Estimates for ideal, clean interfaces

At the ML-estimated r²SCAN+rVV10 level, a film of hexagonal TaB2(10-11) on TaN(10-11) (P-62m) shows a work of separation of 2.96 J/m².
At the ML-estimated r²SCAN+rVV10 level, a film of hexagonal Co(0001) on tetragonal Zr3GeO8(001) (remark: this method failed a lab check: work of separation) shows a work of separation of 1.44 J/m².
At the ML-estimated r²SCAN+rVV10 level, a film of tetragonal MoSi2(101) on tetragonal WSi2(101) shows a work of separation of 5.43 J/m².
According to ML-estimated r²SCAN+rVV10, a film of tetragonal Mo2B(211) on 1T-PdTe2(0001) has a work of separation of 2.17 J/m².